Source of all values: a machine-learned model estimating the named method's output, not calculations or measurements. Some random noise has been added.

Applied to Ag(001) on PtCoO2(01-12) with Cl impurities at 4.6e14 cm⁻² between them (remark: this method has passed no lab check, and failed one on pairs that react), ML-predicted r²SCAN+rVV10 gives the work of separation (relaxed, with the impurity staying on whichever surface gives the lower energy) as about 0.8 J m⁻².
Note on Zn on Ca's site next to interstitial Zr in CaF2 (Fm-3m): binding energy (neutral defects, positive means attraction) with ML-predicted HSE06 is 2.48 eV.
The ML-predicted r2SCAN result for the interfacial work of separation (both surfaces relaxed, impurity retained by the one that binds it more strongly) of Co(0001) deposited over 5.3 O atoms per square nanometre on ThO2(111) (remark: not checked against measurements) is about 0.7 J m⁻².
Entry for a Pd_{i}-Cd_{Ga} pair in CuAu-type In0.5Ga0.5As (ordered alloy structure): ML-predicted HSE06 binding energy (positive if they attract) (between neutral defects) = 0.8 eV.
Entry for an overlayer of Sn(100) on ReB2(11-20) with 0.58 ML of F at the buried interface (remark: not checked against measurements): ML-predicted r2SCAN interfacial work of separation = 1.1 J m⁻².
The entry for the Cl interstitial at the junction of TiAl and SiGe(110) (remark: an idealized interface) records the ML-predicted r2SCAN dopant segregation energy (best interface site relative to the semiconductor interior, negative if the interface is preferred) as about -2.7 eV.
The entry for the Ni(111)/KTaO3(110) boundary decorated with 3.3 H atoms per square nanometre (remark: this method failed a lab check: a work of adhesion's change between two substrates) records the ML-predicted r²SCAN+rVV10 work of separation (relaxed, with the impurity staying on whichever surface gives the lower energy) as 1.0 J m⁻².
For reference, the ML-predicted r2SCAN separation energy per unit area (after relaxation, impurity kept on the side that minimizes the energy) for an overlayer of Ru(0001) on SrO(110) with 7.1 atoms of Si per square nanometre at the buried interface (remark: not checked against measurements) is 2.2 J m⁻².
The entry for Mo at an interstitial site added to a dopant-vacancy complex of composition Te2V in Si records the ML-predicted HSE06 interstitial trapping energy (energy before capture minus energy after, neutral charge states throughout) as 1.8 eV.
With the ML-predicted HSE06 functional, the binding energy (neutral defects, energy cost of separating the pair) for a defect pair of a substitutional Sc dopant and a substitutional Y dopant in Si (silicon) works out to about 2.8 eV.
With exchange and correlation described by ML-predicted HSE06, the complex binding energy (positive if bound) for neutral pair from neutral constituents for a Se_Ge-Co_i pair in α-Ge is about 1.0 eV.
Q: What is the ML-predicted r2SCAN relaxed adhesion energy (work per area to split the interface, minimized over which surface keeps the impurity) for a film of Al3Sc(111) on C54-structured TiSi2(111) with 11.9 atoms/nm² of S at the interface (remark: not checked against measurements)? A: 1.3 J m⁻².
Modelling a complex of a N vacancy and a vanadium interstitial in 2H-aluminum nitride with ML-predicted HSE06, one finds that the binding energy (positive if they attract) (between neutral defects) is about 2.80 eV.
Within the ML-predicted r2SCAN approximation, the film-substrate work of separation (including relaxation, with the impurity remaining on the surface where it is more stable) for Sn(100) deposited over an amount of S equivalent to 1 ML on CoSi2(111) (remark: not checked against measurements) takes the value 0.7 J m⁻².
